Values estimated by a neural network for known or invented materials.

compound  space group  case  functional  remark  result
monolayer MoSSe (S side down) on Ru(10-10)  -  -  ML-r²SCAN+rVV10 with HSE06 band edges  this method failed a lab check  electron barrier 0.71 eV
zirconium (Zr)  P63/mmc, no. 194  dilute Cu impurity  ML-DFT-r2SCAN  -  heat of solution from its element 0.58 eV
crystalline MoVN2 on amorphous Al2O3 with 2 O/nm² between them  -  -  ML-DFT-r2SCAN  a learned potential made the glass  unrelaxed work of separation 2.39 J/m²
SrMg4Te5  P213  -  ML-r²SCAN+rVV10  -  shear modulus 12.5 GPa
ZnSiSe3  C2/m  -  ML-r²SCAN+rVV10  -  hole mass 0.89 m_e
Al3NiLa4O12  I4/mmm, no. 139  -  ML-r²SCAN+U  without LO-TO splitting  highest zone-center phonon frequency 769 cm-1
Pa4Y3TbC8  R-3m, no. 166  -  ML-DFT-HSE06  4f levels left out  estimated band gap 0.03 eV
Ca3As2  R-3c  -  ML-DFT-r2SCAN  -  bulk modulus 41.0 GPa
(10-10) Cr3KSe3 surface  P63/m, no. 176  -  ML-r²SCAN+rVV10  -  surface energy 0.32 J/m2
Rh(111) on MgO(001) (rock salt structure)  -  -  ML-r²SCAN+rVV10 with HSE06 band edges  -  electron barrier 3.89 eV
MoN(11-20) (P63mc)/HfSe2(0001) (P-3m1) junction  -  -  ML-r²SCAN+rVV10  this method failed a lab check  work of separation 1.08 J/m²
(110) ZrCe7N8H8 surface  F-43m, no. 216  -  ML-DFT-r2SCAN  -  ionization energy 3.90 eV
Bi3PbPt4HfLa3  P-43m, no. 215  -  ML-DFT-r2SCAN  -  shear modulus 37.7 GPa
CoFe5As6O24  R3, no. 146  -  ML-r²SCAN+U  -  bulk modulus 133 GPa
Ru3Zr5Ca2  Cmc21, no. 36  -  ML-DFT-r2SCAN  -  formation energy -0.26 eV/atom
Mn4Fe3O12  P-3m1, no. 164  -  ML-r²SCAN+U  -  formation energy -1.75 eV/atom